{"formula": "amorphous Si0.93Y0.07O1.965", "xc": "ML-DFT (r2SCAN)", "remark": "a learned potential made the glass", "formation energy [eV/atom]": -3.0}